MgBe2S3 (space group Fdd2) | ML-r2SCAN meta-GGA | bulk elastic modulus 81 GPa
rhombohedral Zn2GaAs3O8 (space group R-3, no. 148) | ML-r2SCAN+U | bulk elastic modulus 74 GPa
monoclinic Al4OF11 (space group C2, no. 5) | ML-r2SCAN+U (remark: without LO-TO splitting) | highest optical phonon frequency at Γ 808 cm^-1
rhombohedral ZnAlSbTe (space group R3m, no. 160) | ML-HSE06 hybrid DFT | predicted band gap 2.1 eV
orthorhombic FeMo9Ir6 (space group Pnma, no. 62) | ML-r2SCAN meta-GGA | bulk elastic modulus 305 GPa
Ir4Ge3B (space group Pm) | ML-r2SCAN, quasi-harmonic to first order | αV/3 at room temperature (r2SCAN) 8 10⁻⁶/K
trigonal Al2CrF9 (space group P-3m1, no. 164) | ML-r2SCAN+U and HSE06 | ε_inf 2.0
melt-quenched amorphous S-La-As-Se (16 at.% La, 15 at.% As and 4 at.% Se, balance S) | ML-r2SCAN with HSE06's shift (remark: a learned potential made the glass; this method failed a lab check) | predicted Tauc optical gap 2.4 eV
HgCdO2(11-1) on SrMg2As2(0001) | ML-r2SCAN+rVV10 (remark: this method failed a lab check) | W_sep 1.2 J/m^2
orthorhombic Ni2CrO2(SbO3) (space group Pbam, no. 55), (201) surface plane | ML-r2SCAN+U | E_vac − E_VBM 4.9 eV
TaBi homobilayer | ML-r2SCAN+rVV10 (remark: this method failed a lab check) | work of separation W_sep 0.41 J/m^2
Mg4Sc2In6Pd5Rh3 (space group I4/mmm) | ML-r2SCAN meta-GGA | bare plasma frequency ωpl 4.4 eV
tetragonal Y3Fe2B2N3 (space group I4/mmm, no. 139), (105) surface plane | ML-r2SCAN meta-GGA | surface energy per unit area 1.7 J/m^2
triclinic Cu13Ni2 (space group P-1, no. 2), (11-3) surface plane | ML-r2SCAN meta-GGA | work function Φ 4.9 eV
amorphous C74Al21B5 oxide | ML-r2SCAN with HSE06's shift (remark: a learned potential made the glass; this method failed a lab check) | predicted Tauc optical gap 6.6 eV
melt-quenched amorphous Te-Si-Ge (19 at.% Si and 11 at.% Ge, balance Te) | ML-r2SCAN+D3 (remark: a learned potential made the glass) | predicted energy gap excluding band tails 1.1 eV